A fitted model's guesses (not simulated directly)

| formula | space group | method | hole mass (along c) [m_e] |
|---|---|---|---|
| LaAgSbNO6 | P3 | ML-r²SCAN+rVV10 | 6.4 |
| SiP4O12 | Pbcn, #60 | ML-r²SCAN+U | 6.9 |
| La3AsO7 | P-1, #2 | ML-r²SCAN | 4.3 |
| Rb2In4O7 | P-31m | ML-r²SCAN | 6.9 |
| LaPuO5 | C2/c | ML-r²SCAN | 2.04 |
| KTlBr4 | Pnna, #52 | ML-r²SCAN+rVV10 | 6.1 |
| K3SiS3 | C2/m | ML-r²SCAN+rVV10 | 2.04 |
| CaCdAsI | R-3m, #166 | ML-r²SCAN+rVV10 | 14.6 |
| KPSeS | Cc, #9 | ML-r²SCAN+rVV10 | 1.64 |
| SrPr2MnS5 | I4/mcm, #140 | ML-r²SCAN | 1.88 |
| CdSn4Se5 | P-1, #2 | ML-r²SCAN+rVV10 | 0.32 |
| BiBS3 | Pnma, #62 | ML-r²SCAN | 1.55 |
| KPrTeO6 | P-4m2, #115 | ML-r²SCAN | 9.8 |
| La3YHf4Cu4S16 | Imma, #74 | ML-r²SCAN | 1.41 |
| Ca2NCl | R-3m, #166 | ML-r²SCAN | 22.2 |
| RbAuTe | Pmma, #51 | ML-r²SCAN+rVV10 | 0.99 |